Estimated by a model fitted to DFT

estimated r2SCAN+rVV10 gives Bi(0001) on NbSi2(0001) (C40 structure) (remark: this method has passed no lab check, and failed one on pairs that react) a work of separation of 1.29 J/m².
estimated r2SCAN+rVV10 gives Fe(110) on top of 4H-type SiC(11−20) (remark: this method failed its lab check) a work of separation of 3.71 J/m².
estimated r2SCAN+rVV10 predicts that R-3m Bi2GeTe4(0001) on Fm-3m NaF(100) has a work of separation of 0.2 J/m².
estimated r2SCAN+rVV10 gives LaZn(110) [Pm-3m]/Ir(110) [Fm-3m] a work of separation of 4.54 J/m².
estimated r2SCAN+rVV10 predicts that WC(10-10) [P-6m2]/LiBr(110) [Fm-3m] (remark: this method failed a lab check: work of separation) has a work of separation of 0.35 J/m².
estimated r2SCAN+rVV10 gives P2/c InNbO4(010) on Pnma ScAlO3(100) a work of separation of 1.45 J/m².
estimated r2SCAN+rVV10 gives Pna21 CdP2(100) on F-43m SiGe(110) a work of separation of 1.33 J/m².
estimated r2SCAN+rVV10 predicts that Sb(01-15) [R-3m]/GdAlO<sub>3</sub>(001) [Pnma] (remark: this method failed a lab check: work of separation) has a work of separation of 0.23 J/m².